Formula	Space group	Case	Functional	E_vac − E_VBM [eV]
Ge24N31H	#160	(11-20)-oriented surface, from the bulk band edges	ML-DFT-r2SCAN	6.11
SbInO3	Pnma	(101) surface, from the bulk band edges	ML-DFT-r2SCAN	5.43
Sr3CrHf2O9	#164	(10-10)-oriented surface, from the bulk band edges	ML-DFT-r2SCAN	5.61
CrO3	#2	(100)-oriented surface, from the bulk band edges	ML-DFT-HSE06	9.54
β-AgAlO2	-	(100)-oriented surface, from the bulk band edges	ML-DFT-r2SCAN	6.17
SnTa2O7	#2	(010)-oriented surface, from the bulk band edges	ML-DFT-HSE06	8.55
B2Se3	#167	(10-11)-oriented surface, from the bulk band edges	ML-r2SCAN+U	5.97
MgO	F-43m	(110) surface, from the bulk band edges	ML-DFT-r2SCAN	6.12
CaZrO3	#2	(001)-oriented surface, from the bulk band edges	ML-DFT-r2SCAN	5.88
ILuO5	#62	(100)-oriented surface, from the bulk band edges	ML-DFT-r2SCAN	7.77
LaZn3As3	#194	(20-23)-oriented surface, from the bulk band edges	ML-DFT-r2SCAN	4.17
Mn2Be9Mo2N10	P21	(10-1) surface, from the bulk band edges	ML-DFT-HSE06	3.99
CaIn2S4	#62	(001)-oriented surface, from the bulk band edges	ML-DFT-r2SCAN	6.60
Ba3CdTa2S9	P-3m1	(10-12) surface, from the bulk band edges	ML-DFT-r2SCAN	5.77
BaMgTaN3	#63	(010)-oriented surface, from the bulk band edges	ML-DFT-HSE06	2.54
HgAs	#61	(100)-oriented surface, from the bulk band edges	ML-DFT-r2SCAN	4.90
Mg2SiO4	#164	(01-13)-oriented surface, from the bulk band edges	ML-DFT-HSE06	7.00
Zn(BCl4)2	C2/c	(010) surface, from the bulk band edges	ML-r2SCAN+rVV10	8.09
Na4HgAs2	#166	(0001)-oriented surface, from the bulk band edges	ML-r2SCAN+rVV10	3.25
chalcopyrite ZnSiSb2	-	(001)-oriented surface, from the bulk band edges	ML-DFT-HSE06	4.92
SrCoO2Br	#63	(001)-oriented surface, from the bulk band edges	ML-r2SCAN+U	5.95
Rb2Co3Hg3O7	#21	(010)-oriented surface, from the bulk band edges	ML-DFT-HSE06	4.16
LaSeF	#129	(001)-oriented surface, from the bulk band edges	ML-DFT-HSE06	6.69
SrLaCuS3	#63	(001)-oriented surface, from the bulk band edges	ML-DFT-HSE06	5.62
CsH2PO2	#62	(010)-oriented surface, from the bulk band edges	ML-DFT-HSE06	6.91
MgY2GeN4	#121	(102)-oriented surface, from the bulk band edges	ML-DFT-r2SCAN	4.02
Cd2ZnSe2S	#36	(310)-oriented surface, from the bulk band edges	ML-r2SCAN+rVV10	6.10
Sr(OH)Cl	#186	(10-10)-oriented surface, from the bulk band edges	ML-DFT-HSE06	7.90
Ca7Sc9Mn2Ag7S26	Pmm2	(110) surface, from the bulk band edges	ML-DFT-r2SCAN	5.18
YLi(HfO3)2	#15	(100)-oriented surface, from the bulk band edges	ML-DFT-r2SCAN	6.33
Rb2Se	#225	(331)-oriented surface, from the bulk band edges	ML-r2SCAN+rVV10	3.58
CaS	#221	(110)-oriented surface, from the bulk band edges	ML-r2SCAN+rVV10	4.27